Estimated by a model fitted to DFT

When Th(111) on hexagonal CdS(10-10) is calculated with surrogate r2SCAN+rVV10 (remark: this method failed a lab check: work of separation), the work per unit area to separate the interface into two free surfaces is 1.5 J/m2.
When BaAg5(0001) on TaNi2(001) is calculated with surrogate r2SCAN+rVV10, the work per unit area to separate the interface into two free surfaces is 2.88 J/m2.
When Ta2Si(112) on SrCO3(100) is calculated with surrogate r2SCAN+rVV10 (remark: this method failed a lab check: work of separation), the work per unit area to separate the interface into two free surfaces is 1.32 J/m2.
We ran surrogate r2SCAN+rVV10 on Pd(001) on Al-ended Ta2AlC(0001) (211 MAX structure) (remark: this method has passed no lab check, and failed one on pairs that react) and found that its reversible work per unit area to separate the interface into two free surfaces is 5.27 J/m2.
We ran surrogate r2SCAN+rVV10 on Fm-3m DyH2(110) on R-3m KNdS2(10-14) (remark: this method failed a lab check: work of separation) and found that its work per unit area to separate the interface into two free surfaces is 0.77 J/m2.
We ran surrogate r2SCAN+rVV10 on P63/mmc Ti3SiC2(0001) on R-3m Ba2NF(01-12) (remark: this method failed a lab check: work of separation) and found that its work per unit area to separate the interface into two free surfaces is 0.93 J/m2.
When NiAl(110) on V8N(100) is calculated with surrogate r2SCAN+rVV10, the work per unit area to separate the interface into two free surfaces is 4.28 J/m2.
When PbTe(100) on CaF2(111) is calculated with surrogate r2SCAN+rVV10, the work per unit area to separate the interface into two free surfaces is 0.27 J/m2.
When β-W(111) on SrF2(111) is calculated with surrogate r2SCAN+rVV10 (remark: this method failed a lab check: work of separation), the work per unit area to separate the interface into two free surfaces is 1.47 J/m2.
When P4/mbm Mo3B2(100) on C2/c BiVO4(11-1) is calculated with surrogate r2SCAN+rVV10 (remark: this method failed a lab check: work of separation), the work per unit area to separate the interface into two free surfaces is 2.28 J/m2.
When Fm-3m LiCl(100) on P21/m Bi2In4S9(100) is calculated with surrogate r2SCAN+rVV10, the work per unit area to separate the interface into two free surfaces is 0.2 J/m2.
When cubic CuI(110) on SrHfO3(001) is calculated with surrogate r2SCAN+rVV10, the work per unit area to separate the interface into two free surfaces is 0.83 J/m2.
When HfSi(210) on AlN(11-20) is calculated with surrogate r2SCAN+rVV10 (remark: this method failed a lab check: work of separation), the work per unit area to separate the interface into two free surfaces is 2.2 J/m2.
When In(101) on RuB2(110) (ruthenium diboride structure) is calculated with surrogate r2SCAN+rVV10 (remark: this method has passed no lab check, and failed one on pairs that react), the reversible work per unit area to separate the interface into two free surfaces is 1.8 J/m2.
We ran surrogate r2SCAN+rVV10 on WB(001) on Pt2Ge3(100) and found that its work per unit area to separate the interface into two free surfaces is 2.92 J/m2.
We ran surrogate r2SCAN+rVV10 on I41/amd NbBO4(100) on Fm-3m ZrO2(111) and found that its work per unit area to separate the interface into two free surfaces is 1.22 J/m2.
We ran surrogate r2SCAN+rVV10 on In(001) on Cu3TaTe4(100) (remark: this method failed a lab check: work of separation) and found that its work per unit area to separate the interface into two free surfaces is 0.68 J/m2.
We ran surrogate r2SCAN+rVV10 on TiTc(100) on CoSi2(110) and found that its work per unit area to separate the interface into two free surfaces is 4.67 J/m2.
When YB12(110) on AlSb(110) is calculated with surrogate r2SCAN+rVV10 (remark: this method failed a lab check: work of separation), the work per unit area to separate the interface into two free surfaces is 1.74 J/m2.
We ran surrogate r2SCAN+rVV10 on Ba3SnO(110) on Hf3AlN(010) and found that its work per unit area to separate the interface into two free surfaces is 1.54 J/m2.
We ran surrogate r2SCAN+rVV10 on YB12(100) on PrCd(100) and found that its work per unit area to separate the interface into two free surfaces is 3.28 J/m2.
When IrGe4(0001) on Ta(110) is calculated with surrogate r2SCAN+rVV10, the work per unit area to separate the interface into two free surfaces is 3.92 J/m2.
We ran surrogate r2SCAN+rVV10 on Dy(0001) on Cr5B3(101) and found that its work per unit area to separate the interface into two free surfaces is 4.33 J/m2.
When KInTe2(110) on MgH2(101) is calculated with surrogate r2SCAN+rVV10, the work per unit area to separate the interface into two free surfaces is 0.46 J/m2.